Estimated by a model fitted to DFT

HoTl(100) (Pm-3m) grown on cobalt monogermanide (001) (C2/m) by ML-estimated r2SCAN+rVV10 -> interfacial work of separation 3.8 J/m²
iron platinum (001) (P4/mmm) grown on Zr3Te(110) (I-4) by ML-estimated r2SCAN+rVV10 -> interfacial work of separation 5.07 J/m²
PrPt2(100) (Fd-3m) grown on Co2AlSi2(01-11) (P-3m1) by ML-estimated r2SCAN+rVV10 -> interfacial work of separation 3.15 J/m²
C2/m NbTe2(20-1) on Fm-3m K2Te(111) by ML-estimated r2SCAN+rVV10 (remark: this method failed a lab check: work of separation) -> interfacial work of separation 0.29 J/m²
Im-3m Nb(110) on P63/mmc Ti3AlC2(0001) by ML-estimated r2SCAN+rVV10 -> interfacial work of separation 4.47 J/m²
aluminum(001)/PtCoO2(01−12) (delafossite structure) interface by ML-estimated r2SCAN+rVV10 (remark: this method has passed no lab check, and failed one on pairs that react) -> interfacial work of separation 2.95 J/m²
Pm-3m Sr3SnO(100) on Fm-3m BaS(100) by ML-estimated r2SCAN+rVV10 (remark: this method failed a lab check: work of separation) -> interfacial work of separation 0.56 J/m²
Ta4AlC3(0001) (P6_3/mmc) grown on gallium nitride (0001)B (P6_3mc) by ML-estimated r2SCAN+rVV10 (remark: this method failed a lab check: work of separation) -> interfacial work of separation 4.1 J/m²
hafnium triselenide (101) (P2_1/m) grown on silicon(110) (Fd-3m) by ML-estimated r2SCAN+rVV10 -> interfacial work of separation 1.12 J/m²
zinc(0001) (P6_3/mmc) grown on gadolinium niobate (110) (C2/c) by ML-estimated r2SCAN+rVV10 (remark: this method failed a lab check: work of separation) -> interfacial work of separation 0.6 J/m²
platinum(110) (Fm-3m) grown on silver(100) (Fm-3m) by ML-estimated r2SCAN+rVV10 -> interfacial work of separation 2.91 J/m²
barium oxide (100) (Fm-3m) grown on barium titanate (11-20) (R3m) by ML-estimated r2SCAN+rVV10 -> interfacial work of separation 0.61 J/m²